1. CaGa6Sn2 in P4/mmm: ML-hybrid DFT (HSE06) estimated band gap Eg 0.00 eV
2. orthorhombic Pb₃Mn₂Ti₆Ca₄O₂₄ in Pbca, #61: ML-G0W0 with spin-orbit coupling estimated band gap Eg 2.22 eV
3. orthorhombic ordered CdSe₀.₈S₀.₂ in Immm, #71: ML-G0W0 with spin-orbit coupling estimated band gap Eg 0.76 eV
4. monoclinic ZnAu₂C₄N₄ in C2/c, #15: ML-hybrid DFT (HSE06) estimated band gap Eg 3.99 eV